According to ML-r²SCAN+rVV10, the (1 1 0) face of SbS8Cl3 (space group #2) has a γ_surf of 0.1 J/m2.